{"compound": "CaLa2Ni9", "space_group": "R3m", "method": "ML-r2SCAN", "lowest plasma frequency [eV]": 2.07}
{"compound": "AcCa2Cu3FeIr14Y3", "space_group": "Pm", "method": "ML-r2SCAN", "lowest plasma frequency [eV]": 1.59}